Estimated by a model fitted to DFT

[ML-estimated HSE06] β-Ga2O3 in C2/m, As on Ga's site next to Li on Ga's site: binding energy Eb (energy cost of separating the pair) for neutral defects = 4.8 eV
[ML-estimated HSE06] monoclinic HfO2 in P2_1/c, (Cu_i + Cu_i) complex: binding energy Eb (energy cost of separating the pair) for neutral defects = 1.31 eV
[surrogate HSE06] diamond-cubic Ge in Fd-3m, Sb on Ge's site next to interstitial Cu: binding energy Eb (energy cost of separating the pair) for EF at the VBM = -0.32 eV
[ML-estimated HSE06] α-SnO, (K_Sn + Te_O) complex: binding energy Eb (energy cost of separating the pair) for neutral defects = 0.55 eV
[surrogate HSE06] cubic Y2O3 in Ia-3, (Cu_Y + Si_Y) complex: binding energy Eb (energy cost of separating the pair) for neutral defects = 4.57 eV
[ML-estimated HSE06] cubic diamond (C), (In_C + C_i) complex: binding energy Eb (energy cost of separating the pair) for EF at midgap = 2.05 eV
[ML-predicted HSE06] InP, (Si_In + Zr_In) complex: binding energy Eb (energy cost of separating the pair) for Si_In^1+ + Zr_In^1+ ⇌ (Si_In–Zr_In)^2+ = -0.28 eV
[ML-predicted HSE06] GaAs, (Si_Ga + Li_i) complex: binding energy Eb (energy cost of separating the pair) for Si_Ga^1+ + Li_i^1+ ⇌ (Si_Ga–Li_i)^2+ = -0.38 eV
[ML-predicted HSE06] 4H-SiC in P6_3mc, (Al_Si + Sb_Si) complex: binding energy Eb (energy cost of separating the pair) for EF at the VBM = 0.25 eV
[surrogate HSE06] ZnTe, (F_Te + Zn_i) complex: binding energy Eb (energy cost of separating the pair) for neutral defects = 1.37 eV
[ML-HSE06] GaN, (Li_Ga + Mn_i) complex: binding energy Eb (energy cost of separating the pair) for Li_Ga^1- + Mn_i^3+ ⇌ (Li_Ga–Mn_i)^2+ = 3.57 eV
[ML-HSE06] zinc-blende SiGe, (Mg_Ge + Sn_Si) complex, an ordered alloy: binding energy Eb (energy cost of separating the pair) for Mg_Ge^2- + Sn_Si^0 ⇌ (Mg_Ge–Sn_Si)^2- = 0.12 eV
[ML-estimated HSE06] monoclinic ZrO2 in P2_1/c, (Be_Zr + Ni_i) complex: binding energy Eb (energy cost of separating the pair) for Be_Zr^2- + Ni_i^2+ ⇌ (Be_Zr–Ni_i)^0 = 2.38 eV
[ML-predicted HSE06] 2H-WSe2 in P63/mmc, Si on W's site next to Si on W's site: binding energy Eb (energy cost of separating the pair) for Si_W^0 + Si_W^0 ⇌ (Si_W–Si_W)^0 = 0.17 eV
[ML-HSE06] Si, (Mn_i + O_i) complex: binding energy Eb (energy cost of separating the pair) for neutral defects = 0.65 eV
[ML-predicted HSE06] HfZrO4 in Pc, (Ca_Hf + Ga_Hf) complex, an ordered alloy: binding energy Eb (energy cost of separating the pair) for Ca_Hf^0 + Ga_Hf^1- ⇌ (Ca_Hf–Ga_Hf)^1- = 0.89 eV
[ML-predicted HSE06] alpha-Al2O3 in R-3c, Ga on Al's site next to interstitial Na: binding energy Eb (energy cost of separating the pair) for Ga_Al^2- + Na_i^1+ ⇌ (Ga_Al–Na_i)^1- = 1.65 eV
[ML-predicted HSE06] argutite (GeO2), (La_Ge + H_i) complex: binding energy Eb (energy cost of separating the pair) for EF at the CBM = 0.79 eV
[ML-estimated HSE06] rutile SnO2, (Ti_Sn + F_i) complex: binding energy Eb (energy cost of separating the pair) for Ti_Sn^0 + F_i^1- ⇌ (Ti_Sn–F_i)^1- = 0.33 eV
[ML-estimated HSE06] α-quartz SiO2 in P3_221, (Lu_Si + Sn_Si) complex: binding energy Eb (energy cost of separating the pair) for Lu_Si^1- + Sn_Si^0 ⇌ (Lu_Si–Sn_Si)^1- = -0.14 eV
[ML-HSE06] A-type La2O3, (F_O + S_O) complex: binding energy Eb (energy cost of separating the pair) for F_O^1+ + S_O^2+ ⇌ (F_O–S_O)^3+ = -0.09 eV
[estimated HSE06] wurtzite AlN in P63mc, C on N's site next to interstitial Na: binding energy Eb (energy cost of separating the pair) for neutral defects = 4.83 eV
[ML-predicted HSE06] InGaZnO4 in P2/m, Ca on In's site next to a vacancy of O, an ordered alloy: binding energy Eb (energy cost of separating the pair) for neutral defects = 2.43 eV
[ML-estimated HSE06] GaP, (Fe_i + Li_i) complex: binding energy Eb (energy cost of separating the pair) for neutral defects = 0.17 eV